Surrogate-model predictions

Cmce P(010) on C2/m Ga4GeO8(20-1) by estimated r²SCAN+rVV10 → interfacial work of separation 0.3 J/m2